{"compound": "BeAl2GeN4", "space_group": "Pmn21", "system": "(230) surface", "method": "ML-r²SCAN", "surface energy [J/m²]": 2.22}
{"compound": "Be3 Hf1 Se8 Zn3(103) slab", "space_group": "No. 121", "method": "ML-r²SCAN", "surface energy [J/m²]": 0.50}
{"compound": "Ni2 Se3 Sn1(100) slab", "space_group": "No. 4", "method": "ML-r²SCAN+D4", "surface energy [J/m²]": 0.47}
{"compound": "Be2 S1(02-21) slab", "space_group": "No. 164", "method": "ML-r²SCAN+rVV10", "surface energy [J/m²]": 0.35}
{"compound": "Hf2 N2 Na1 Ti1(0001) slab", "space_group": "No. 194", "method": "ML-r²SCAN", "surface energy [J/m²]": 0.51}
{"compound": "In2 Te1(010) slab", "space_group": "No. 15", "method": "ML-r²SCAN", "surface energy [J/m²]": 0.23}
{"compound": "In1 P1 S2 Se2(100) slab", "space_group": "No. 5", "method": "ML-r²SCAN", "surface energy [J/m²]": 0.27}
{"compound": "As2S3", "space_group": "R-3m", "system": "(02-21) surface", "method": "ML-r²SCAN+D4", "surface energy [J/m²]": 0.21}